Estimated by a model fitted to DFT

A defect pair of a Li interstitial defect and a Cl-on-C substitution in 4H-SiC was studied in estimated HSE06, where its binding energy of the complex ((Cl_C-Li_i)^0 from Cl_C^1- + Li_i^1+, > 0 is attractive) equals 1.47 eV. A defect pair of an Y-on-Al substitution and a Re-on-Al substitution in wurtzite AlN (P6_3mc) was studied in ML-estimated HSE06, where its binding energy of the complex ((Re_Al-Y_Al)^2+ from Re_Al^2+ + Y_Al^0, > 0 is attractive) equals 0.15 eV. Lu on Hf's site next to W on Hf's site in HfO2 (Pca21) was studied in ML-predicted HSE06, where its binding energy of the complex ((Lu_Hf-W_Hf)^2- from Lu_Hf^1- + W_Hf^1-, > 0 is attractive) equals -0.08 eV. A defect pair of a K-on-Ga substitution and a Be-on-Ga substitution in beta-Ga2O3 was studied in ML-predicted HSE06, where its binding energy of the complex ((Be_Ga-K_Ga)^1+ from Be_Ga^0 + K_Ga^1+, > 0 is attractive) equals 1.68 eV. Within estimated HSE06, Ca on Ga's site next to Lu on Ga's site in wurtzite GaN (P63mc) is found to have a binding energy of the complex ((Ca_Ga-Lu_Ga)^1- from Ca_Ga^1- + Lu_Ga^0, > 0 is attractive) of -0.05 eV. A defect pair of the O self-interstitial and a Be-on-Si substitution in quartz (SiO2) (P3_221) was studied in estimated HSE06, where its binding energy of the complex (p-type limit, EF = Ev, > 0 is attractive) equals 2.66 eV. A defect pair of a N interstitial defect and a S-on-O substitution in hexagonal GeO2 was studied in ML-HSE06, where its binding energy of the complex ((S_O-N_i)^2+ from S_O^1+ + N_i^1+, > 0 is attractive) equals 1.17 eV. A defect pair of a Fe-on-La substitution and a C-on-La substitution in hexagonal La2O3 (P-3m1) was studied in surrogate HSE06, where its binding energy of the complex ((C_La-Fe_La)^2- from C_La^1- + Fe_La^1-, > 0 is attractive) equals 0.84 eV. A defect pair of a Li interstitial defect and a Cl interstitial defect in α-Al2O3 (R-3c) was studied in ML-predicted HSE06, where its binding energy of the complex (EF = Ev + Eg/2, > 0 is attractive) equals 0.43 eV. Within ML-estimated HSE06, a defect pair of an In monovacancy and a Ta-on-In substitution in monoclinic ZnGaInO4 (P2/m) (ordered mixed crystal) is found to have a binding energy of the complex ((Ta_In-V_In)^0 from Ta_In^2+ + V_In^2-, > 0 is attractive) of 2.05 eV. A defect pair of a H interstitial defect and a C-on-Zr substitution in monoclinic ordered Hf0.5Zr0.5O2 (Pc) (ordered mixed crystal) was studied in ML-estimated HSE06, where its binding energy of the complex ((C_Zr-H_i)^5- from C_Zr^4- + H_i^1-, > 0 is attractive) equals 1.36 eV. Mo on In's site next to Se on O's site in bixbyite In2O3 (Ia-3) was studied in estimated HSE06, where its binding energy of the complex (Fermi level at the host's own trapped hole's level, > 0 is attractive) equals -3.58 eV.